Machine-learning estimates for materials that may not exist (not first-principles results).

DyAu₄Ga₄ in P6₃/mmc / ML-r2SCAN meta-GGA / permittivity at 633 nm (ε1) -11.1
LiSrBi₃ in Cmcm / ML-r2SCAN+rVV10 / permittivity at 633 nm (ε1) -4.9
AgAu₂Nb₂ in I4/mcm / ML-r2SCAN meta-GGA / permittivity at 633 nm (ε1) -3.4
Au₃GeP₇ in P2₁/m / ML-r2SCAN meta-GGA / permittivity at 633 nm (ε1) 18.4